Machine-learning estimates, not calculations

Task: estimate the ML-estimated HSE06 hybrid DFT result for the complex formed by an Y dopant on an Al site and O in an interstitial position (Y_Al–Oᵢ) in aluminum nitride (remark: shallow levels aren't counted).
Answer: charge-state transition level (+1/0) under the CBM 5.13 eV

Q: What does surrogate HSE06 hybrid DFT give for C on O's site next to Sn on Ti's site in anatase TiO2 in I41/amd (remark: shallow levels aren't counted)?
A: The charge-state transition level (+6/+4) under the CBM is 1.28 eV.